Machine-learning estimates, not calculations

{"compound": "cubic Ge(100) on top of cubic K2O(111)", "method": "ML-r2SCAN+rVV10", "work of separation [J/m^2]": 0.5}
{"compound": "cubic ZrB12(100) on top of cubic ZrC(100)", "method": "ML-r2SCAN+rVV10", "work of separation [J/m^2]": 3.1}
{"compound": "trigonal Sb2Te(0001) on top of tetragonal Ti5Te4(110)", "method": "ML-r2SCAN+rVV10", "work of separation [J/m^2]": 0.4}
{"compound": "hexagonal LaSeF(10-12) on top of α-BaCu2Se2(100)", "method": "ML-r2SCAN+rVV10", "work of separation [J/m^2]": 1.5}
{"compound": "monoclinic MoO2(100) on top of monoclinic Te2O5(10-1)", "method": "ML-r2SCAN+rVV10", "remark": "this method failed a lab check: work of separation", "work of separation [J/m^2]": 2.6}
{"compound": "cubic CsF(100) on top of trigonal La2O2S(0001)", "method": "ML-r2SCAN+rVV10", "work of separation [J/m^2]": 0.4}
{"compound": "cubic ZnS(110) on top of hexagonal CuScO2(11-22)", "method": "ML-r2SCAN+rVV10", "work of separation [J/m^2]": 1}
{"compound": "tetragonal AgInS2(101) on top of half-Heusler LiAlGe(110)", "method": "ML-r2SCAN+rVV10", "work of separation [J/m^2]": 1.2}
{"compound": "tetragonal Ba2Nb5O9(001) on top of cubic CdTe(100)", "method": "ML-r2SCAN+rVV10", "remark": "this method failed a lab check: work of separation", "work of separation [J/m^2]": 0.9}
{"compound": "full-Heusler Co2FeAl(111) on top of hexagonal ZrNi3(10-10)", "method": "ML-r2SCAN+rVV10", "work of separation [J/m^2]": 4.2}
{"compound": "Pm-3m Ni3Ge(111) on I-42d ZnSnAs2(110)", "method": "ML-r2SCAN+rVV10", "remark": "this method failed a lab check: work of separation", "work of separation [J/m^2]": 1.8}
{"compound": "P4/nmm ZrSiS(001) on Pm-3m HfRu(110)", "method": "ML-r2SCAN+rVV10", "work of separation [J/m^2]": 2}
{"compound": "ε-Ni3N(0001) on top of cubic LiBr(100)", "method": "ML-r2SCAN+rVV10", "remark": "this method failed a lab check: work of separation", "work of separation [J/m^2]": 0.7}
{"compound": "fcc Cu(100) on top of rhombohedral RbErO2(0001)", "method": "ML-r2SCAN+rVV10", "remark": "this method failed a lab check: work of separation", "work of separation [J/m^2]": 0.4}
{"compound": "cubic YMg(100) on top of orthorhombic Cr3C2(100)", "method": "ML-r2SCAN+rVV10", "work of separation [J/m^2]": 3.7}
{"compound": "orthorhombic CuSe2(101) on top of tetragonal V8N(100)", "method": "ML-r2SCAN+rVV10", "work of separation [J/m^2]": 4.7}